A machine-learned model estimated all of the following values to approximate the stated functional; they are not calculations or measurements. Some random noise has been added.

With ML-predicted HSE06, the binding energy of the complex for neutral defects (> 0 is attractive) for the B–Pt complex (BW–PtW) in 2H-tungsten diselenide is about 1.0 eV.
The ML-predicted HSE06 binding energy (positive means attraction) for neutral pair from neutral constituents for a defect pair of Re on the Cd site and Se on the Te site in cubic cadmium telluride is about 0.3 eV.
The short answer is that the ML-predicted HSE06 pairing energy (isolated defects minus complex) for neutral defects for the Sb<sub>Si</sub>–N<sub>i</sub> center in 4H-carborundum is 1.79 eV.
When a nearest-neighbor O<sub>i</sub>–Al<sub>In</sub> pair in zinc-blende indium monophosphide is treated with ML-predicted HSE06, the association energy (neutral defects, > 0 is attractive) is 1.11 eV.
What does ML-predicted HSE06 give for the binding energy (> 0 is attractive) for neutral defects of the Nb-Br pair (Nbᵢ–Br_N) in β-trisilicon tetranitride (P6₃/m)? about -0.6 eV.
